Mg3Te2I2 (P-3m1) / ML-HSE06 / predicted E_gap 2.42 eV
Bi2CuSnO6 (#14) / ML-HSE06 / predicted E_gap 2.99 eV
CrCo4Ni (#123) / ML-HSE06 / predicted E_gap 0.00 eV
MgGa2O4 (#227) / ML-G0W0 with spin-orbit coupling / predicted E_gap 6.04 eV